ML-r2SCAN+rVV10 predicts that a (113)-oriented surface of CaAg2As4 in Fddd has a work function of 4.48 eV. ML-r2SCAN+rVV10 gives a (21-32)-oriented surface of Sc5Ge3S in P6_3/mcm a work function of 3.56 eV.